Estimates for ideal, clean interfaces

compound	functional	remark	result
cubic SrMg(111) on a cubic PtAl(100) substrate	ML-predicted r2SCAN+rVV10	-	work of separation per unit area 2.2 J m⁻²
Ba(110)/MoB2(10−14)	ML-predicted r2SCAN+rVV10	this method has passed no lab check, and failed one on pairs that react	interface separation energy 2.1 J m⁻²
orthorhombic IrSi(101) on a trigonal HfS2(0001) substrate	ML-predicted r2SCAN+rVV10	this method failed a lab check: work of separation	work of separation per unit area 0.4 J m⁻²
C49 ZrSi2(021) on a tetragonal PdHg(110) substrate	ML-predicted r2SCAN+rVV10	-	work of separation per unit area 2.3 J m⁻²
CsCl-type TiTc(111) on a rhombohedral Sb2Te2Se(0001) substrate	ML-predicted r2SCAN+rVV10	this method failed a lab check: work of separation	work of separation per unit area 2.5 J m⁻²
cubic MgSe2(110) on a trigonal ZrS2(0001) substrate	ML-predicted r2SCAN+rVV10	-	work of separation per unit area 0.2 J m⁻²
tetragonal Mo5Si3(100) on a tetragonal Na2HgO2(110) substrate	ML-predicted r2SCAN+rVV10	this method failed a lab check: work of separation	work of separation per unit area 2.1 J m⁻²
hexagonal Tm(0001) on a rhombohedral BaSiF6(11-20) substrate	ML-predicted r2SCAN+rVV10	this method failed a lab check: work of separation	work of separation per unit area 1.2 J m⁻²
Fm-3m ThN(100) on R3c BiAlO3(11-20)	ML-predicted r2SCAN+rVV10	this method failed a lab check: work of separation	work of separation per unit area 3 J m⁻²
Pm-3n Mo3Ge(100) on P6222 TaGe2(10-11)	ML-predicted r2SCAN+rVV10	-	work of separation per unit area 3.8 J m⁻²
tetragonal Pt2Si(100) on a hexagonal NbN(10-10) substrate	ML-predicted r2SCAN+rVV10	-	work of separation per unit area 1.6 J m⁻²
Fm-3m LaMg3(111) on I4/mmm BaO2(001)	ML-predicted r2SCAN+rVV10	this method failed a lab check: work of separation	work of separation per unit area 3.7 J m⁻²
Pm-3m TbMg(100) on Pnnm RuP2(101)	ML-predicted r2SCAN+rVV10	this method failed a lab check: work of separation	work of separation per unit area 3.6 J m⁻²
tetragonal TiAl(110) on an orthorhombic PdF4(100) substrate	ML-predicted r2SCAN+rVV10	this method failed a lab check: work of separation	work of separation per unit area 6.7 J m⁻²
AlB2-type ThNi2(0001) on a hexagonal NbSe2(0001) substrate	ML-predicted r2SCAN+rVV10	-	work of separation per unit area 2.4 J m⁻²
Fm-3m Cs2ZrCl6(111) on P-3m1 CaO2H2(0001)	ML-predicted r2SCAN+rVV10	-	work of separation per unit area 0.3 J m⁻²
anti-ThCr2Si2-type Gd2BiO2(101) on a tetragonal Ga2Te5(100) substrate	ML-predicted r2SCAN+rVV10	this method failed a lab check: work of separation	work of separation per unit area 0.6 J m⁻²
hexagonal MoN(11-20) on a tetragonal AgAlS2(103) substrate	ML-predicted r2SCAN+rVV10	this method failed a lab check: work of separation	work of separation per unit area 1.9 J m⁻²
tetragonal TiAl(001) on a half-Heusler HoNiSb(110) substrate	ML-predicted r2SCAN+rVV10	this method failed a lab check: work of separation	work of separation per unit area 3.1 J m⁻²
R-3m Y2C(0001) on Pm-3m KHgF3(100)	ML-predicted r2SCAN+rVV10	this method failed a lab check: work of separation	work of separation per unit area 5.9 J m⁻²
I4/m Ti4O5(100) on I-42m Cu2CdSiTe4(001)	ML-predicted r2SCAN+rVV10	this method failed a lab check: work of separation	work of separation per unit area 1.3 J m⁻²
tetragonal Ga2AsP(112) [zincblende (110)] on a cubic Si(100) substrate	ML-predicted r2SCAN+rVV10	-	work of separation per unit area 1.7 J m⁻²
tetragonal NbP(101) on a cubic ScSe(100) substrate	ML-predicted r2SCAN+rVV10	-	work of separation per unit area 2.1 J m⁻²
cubic YPd3(111) on a tetragonal TaRu(101) substrate	ML-predicted r2SCAN+rVV10	-	work of separation per unit area 3.7 J m⁻²